Estimates for ideal, clean interfaces

When Bi (0001)/Y-terminated aluminium diboride-type YB2 (0001) is calculated with surrogate r2SCAN+rVV10 (remark: this method has passed no lab check, and failed one on pairs that react), the reversible work per unit area to separate the interface into two free surfaces is 1.24 J m⁻².
When ZrB2 (0001)/Pd (110) is calculated with surrogate r2SCAN+rVV10, the work per unit area to separate the interface into two free surfaces is 5.44 J m⁻².
We ran surrogate r2SCAN+rVV10 on I4/mmm WSi2(110) on Im-3m Ta(110) and found that its work per unit area to separate the interface into two free surfaces is 5.27 J m⁻².
When ZnO (11-20)/Sr2Sn (100) is calculated with surrogate r2SCAN+rVV10, the work per unit area to separate the interface into two free surfaces is 1.57 J m⁻².
We ran surrogate r2SCAN+rVV10 on WC (10-10)/In4Te3 (010) (remark: this method failed a lab check: work of separation) and found that its work per unit area to separate the interface into two free surfaces is 0.82 J m⁻².
We ran surrogate r2SCAN+rVV10 on P63/mmc Ru(10-11) on Fd-3m ZrW2(111) and found that its work per unit area to separate the interface into two free surfaces is 6.24 J m⁻².
When 1T'-MoTe2 (001)/Y6WO12 (11-20) is calculated with surrogate r2SCAN+rVV10 (remark: this method failed a lab check: work of separation), the work per unit area to separate the interface into two free surfaces is 0.51 J m⁻².
When LiTl (110)/hexagonal MoTe2 (0001) is calculated with surrogate r2SCAN+rVV10 (remark: this method failed a lab check: work of separation), the work per unit area to separate the interface into two free surfaces is 0.53 J m⁻².
We ran surrogate r2SCAN+rVV10 on P63/mmc K3Bi(0001) on Fm-3m KCl(100) and found that its work per unit area to separate the interface into two free surfaces is 0.22 J m⁻².
When I4/mmm In(101) on R-3m CuAlO2(11-20) is calculated with surrogate r2SCAN+rVV10 (remark: this method failed a lab check: work of separation), the work per unit area to separate the interface into two free surfaces is 0.76 J m⁻².
When P4/mbm Ta3B2(111) on I-42d AgInS2(110) is calculated with surrogate r2SCAN+rVV10 (remark: this method failed a lab check: work of separation), the work per unit area to separate the interface into two free surfaces is 2.84 J m⁻².
We ran surrogate r2SCAN+rVV10 on TiAl (101)/ruthenium diboride-type RuB2 (210) (remark: this method has passed no lab check, and failed one on pairs that react) and found that its reversible work per unit area to separate the interface into two free surfaces is 3.95 J m⁻².
We ran surrogate r2SCAN+rVV10 on ZnSiN2 (120)/MgSiN2 (120) and found that its work per unit area to separate the interface into two free surfaces is 4.88 J m⁻².
When P213 CoSi(110) on Im-3m Mo(110) is calculated with surrogate r2SCAN+rVV10, the work per unit area to separate the interface into two free surfaces is 4.49 J m⁻².
We ran surrogate r2SCAN+rVV10 on PdHg (111)/HfH2 (101) and found that its work per unit area to separate the interface into two free surfaces is 2.32 J m⁻².
We ran surrogate r2SCAN+rVV10 on Y3Ge5 (011)/FeP2 (101) (remark: this method failed a lab check: work of separation) and found that its work per unit area to separate the interface into two free surfaces is 2.36 J m⁻².
We ran surrogate r2SCAN+rVV10 on CuS (0001)/Sb (0001) and found that its work per unit area to separate the interface into two free surfaces is 0.72 J m⁻².
We ran surrogate r2SCAN+rVV10 on Fd-3m YIr2(110) on Fm-3m Ir(100) and found that its work per unit area to separate the interface into two free surfaces is 4.69 J m⁻².
We ran surrogate r2SCAN+rVV10 on As2Te3 (100)/Cu2ZnSiS4 (110) and found that its work per unit area to separate the interface into two free surfaces is 0.28 J m⁻².
We ran surrogate r2SCAN+rVV10 on Ho (10-10)/ZrPtGe (001) and found that its work per unit area to separate the interface into two free surfaces is 3.68 J m⁻².
When tetragonal YSi2 (101)/Ni2B (101) is calculated with surrogate r2SCAN+rVV10, the work per unit area to separate the interface into two free surfaces is 3.98 J m⁻².
When Fm-3m Al(100) on R-3c AlF3(11-20) is calculated with surrogate r2SCAN+rVV10 (remark: this method failed a lab check: work of separation), the work per unit area to separate the interface into two free surfaces is 0.23 J m⁻².
When bcc W (110)/LaZn (100) is calculated with surrogate r2SCAN+rVV10, the work per unit area to separate the interface into two free surfaces is 3.7 J m⁻².
When Ba(110) on Y2Si2O7(110) (thortveitite structure) is calculated with surrogate r2SCAN+rVV10 (remark: this method failed a lab check: a work of adhesion's change between two substrates), the reversible work per unit area to separate the interface into two free surfaces is 0.81 J m⁻².